ML estimates for materials that may not exist.

At the ML-r2SCAN+rVV10 with HSE06 band edges level, monolayer h-BN on TiTe2 (remark: this method failed a lab check) shows an electron barrier of 3.8 eV.
At the ML-DFT-r2SCAN level, AgPt2B (100) (Cmcm) shows a work function of 4.8 eV.